Estimates from a network trained on simulations for materials that may not exist.

Calculations on C15 MgCu2(110) grown on pyrite-type palladium diantimonide (100) with ML-r2SCAN+rVV10 yield a contact potential difference (CPD) of -0.51 eV.